A fitted model's guesses for possibly hypothetical materials

We ran ML-r²SCAN+U on the (100) facet of orthorhombic PbMnO(BO3) [Pnma] (from the bulk band edges) and found that its ionization potential is 4.89 eV.
When orthorhombic GeOF2 [Pca21] is calculated with ML-r²SCAN+rVV10, the hole mass is 13.2 m_e.
We ran ML-r²SCAN+rVV10 on monoclinic Si8Ag3Sn10Au3Se4 [C2/c] (temperature: 300) and found that its mean lattice thermal conductivity with one isotope of each element at 300 K by the Boltzmann equation in r2SCAN is 0.71 W/(m K).
We ran ML-r²SCAN with HSE06 band edges on Gd on Ag's site in Ag2AlBS4 [I-4] (remark: further charges may be stable; 4f levels left out) and found that its transition level above valence band (0/-1) is 2.93 eV.
When BaMg2Cr6Si3O27 [P-1] is calculated with ML-r²SCAN, the electronic permittivity by r2SCAN is 3.33.
We ran ML-r²SCAN+rVV10 on triclinic AlGe4Te3AuSe3 [P-1] and found that its hole mass is 0.52 m_e.
When the ScPt/β-Ga2O3(010) interface is calculated with ML-r²SCAN, the interface energy is -1.82 J/m².
When Ta4Tl4Cd2S9 [R3m] is calculated with ML-r²SCAN+rVV10, the plasma frequency is 2.42 eV.
We ran ML-r²SCAN+rVV10 on tetragonal CaTi13InTe26 [P-4m2] (remark: without LO-TO splitting) and found that its highest zone-center phonon is 273 cm-1.
We ran ML-r²SCANh on Sr3Mn5Co2TeO17 [P21] and found that its formation energy is -2.11 eV/atom.
We ran ML-r²SCAN+rVV10 on Rb3ScPu2S6 [C2/m] and found that its hole mass is 10.9 m_e.
We ran ML-HSE06+D3 on PtGeO3 [P21/m] and found that its formation energy is -1.09 eV/atom.
When an amorphous SiO2–HfO2 dielectric stack incorporating a layer of P–Sr–O with cation fractions of 50% P and 50% Sr is calculated with ML-r²SCAN (remark: a learned potential made the glass; this method failed a lab check; the HfO2 is largely crystalline), the threshold shift is -0.692 V.
We ran ML-r²SCAN, quasi-harmonic to first order on orthorhombic TiNaB [Cmcm] and found that its mean linear thermal expansion at 300 K by r2SCAN is 18.9 10⁻⁶/K.
We ran ML-r²SCAN on BaRaZn3Cu3O8 [Pna21] and found that its hole mass is 3.02 m_e.
We ran ML-DD-RSH-CAM on a F atom occupying a Se lattice site in triclinic AlSe2 [P1] (remark: further charges may be stable) and found that its transition level above valence band (+1/0) is 0.74 eV.
When a Ni3Se2(10-11) (R32) contact to CuAlO2(10-10) (P63/mmc) is calculated with ML-r²SCAN+rVV10 with HSE06 band edges (remark: this method failed a lab check), the electron barrier is 1.57 eV.
When silver containing dissolved bromine at 400 kelvin is calculated with ML-r²SCAN, the free energy of segregation to grain boundaries is -0.60 eV.
When monoclinic Pd3Rh2As2 [C2/m] is calculated with ML-r²SCAN, the plasma frequency is 3.74 eV.
We ran ML-r²SCAN on tetragonal LaAl11Cr3Fe3Ru12 [P-42m] and found that its plasma frequency is 2.41 eV.
We ran ML-r²SCAN on cubic GaMnRhCu [F-43m] and found that its plasma frequency is 6.06 eV.
When Cmce Ga(001) on F-43m ScAuSn(110) is calculated with ML-r²SCAN+rVV10 (remark: this method failed a lab check), the work of separation is 1.85 J/m².
We ran ML-r²SCAN+rVV10 with HSE06 band edges on P63/mmc Cr2AlC(0001) on Pa-3 RuTe2(111) (remark: this method failed a lab check) and found that its electron barrier is -0.46 eV.
We ran ML-r²SCAN+rVV10 on Ce(111) on Sn-ended Ti2SnC(0001) (211 MAX structure) (remark: this method failed a lab check) and found that its work of separation is 2.75 J/m².
When K3Ce3SnO8 [F-43m] is calculated with ML-r²SCAN+rVV10, the plasma frequency is 0.50 eV.
We ran ML-r²SCAN on hexagonal ZrCuP [P-6m2] and found that its plasma frequency is 2.07 eV.
When a Pb atom occupying a Bi lattice site in cubic Bi12SnO20 [I23] is calculated with an ML model of the study of a defect (r²SCAN, against HSE06's band edges) (remark: further charges may be stable), the defect's formation energy in mid-gap, under the growth that favours it is 0.31 eV.
We ran ML-r²SCAN on orthorhombic Y2Te3 [Fddd] and found that its bulk modulus is 33.0 GPa.
When amorphous Mo62Al32Sr6 oxynitride with 29% N is calculated with ML-r²SCAN+rVV10 (remark: a learned potential made the glass), the formation energy is -2.17 eV/atom.
When Ta0.5Ti0.37Mg0.13O2.12 glass is calculated with ML-r²SCAN+rVV10 (remark: a learned potential made the glass), the formation energy is -3.12 eV/atom.
We ran ML-r²SCAN on rhombohedral Ti2S3 [R-3c] and found that its bulk modulus is 101 GPa.
When rhombohedral Th9Si16C15N13 [R3] is calculated with ML-r²SCAN+rVV10, the shear modulus is 116 GPa.